Estimated by a model fitted to DFT

ML-HSE06 run on HfO2 [P21/c], N in interstitial configuration [-1], monoclinic finished: diffusion barrier = 2.1 eV
estimated r2SCAN run on GaP, Be on the Ga site paired with a Ga vacancy with charge -4, zinc-blende finished: activation energy for migration = 2.05 eV
estimated HSE06 run on C [Fd-3m], diffusing Ga interstitials [+3], diamond-cubic finished: migration energy = 2.46 eV
ML-HSE06 run on ZnTe, +3 state of the interstitial Sb atom, zinc-blende finished: hopping barrier for long-range diffusion = 1.26 eV
ML-r2SCAN run on LiTaO3 [R3c], Br interstitial [+1], rhombohedral finished: migration barrier = 1 eV
surrogate HSE06 run on GaAs [F-43m], S_As bound to a nearest-neighbour As vacancy carrying total charge 0, zinc-blende finished: rate-limiting migration barrier = 2.71 eV
ML-predicted r2SCAN run on Al2O3 [C2/m], Ba_Al + V_Al complex carrying total charge -4, θ-phase finished: rate-limiting migration barrier = 2.99 eV
estimated r2SCAN run on Cu2O, Ag interstitial in charge state +2, cuprite finished: rate-limiting migration barrier = 0.41 eV
ML-estimated r2SCAN run on 3C-SiC, Cl interstitial [+3] finished: migration barrier = 2.57 eV
surrogate HSE06 run on ZnO, Pd_i in charge state +3, wurtzite finished: migration barrier = 0.9 eV
estimated r2SCAN run on La2O3 [P-3m1], Zr on interstitial sites in charge state +4, hexagonal finished: migration barrier = 1.74 eV
estimated HSE06 run on Si, interstitial Zr carrying total charge 0, diamond-cubic finished: migration barrier = 2.24 eV